ML estimates for materials that may not exist (not calculations)

[ML-r2SCAN+rVV10] Fm-3m BaF2(110) on P-6m2 InSe(0001) (remark: this method failed a lab check): work of separation = 0.23 J/m²